{"compound": "C18H42N4O4", "space_group": "P-1", "method": "ML-r2SCAN+rVV10", "predicted least direct gap [eV]": 5.75}
{"compound": "NiO3Pt", "space_group": "R-3", "system": "(01-12)-oriented surface", "method": "ML-r2SCAN+U", "filled surface states above valence top [eV]": 0.373}
{"compound": "Ti3Ag2Sb10Mo3", "space_group": "P42/mmc", "method": "ML-r2SCAN+rVV10", "magnetisation [T]": 0.011}
{"compound": "Ag2Co8Mg2Ni5Sc7", "space_group": "I-43m", "method": "ML-r2SCAN meta-GGA", "density [g/cm³]": 6.31}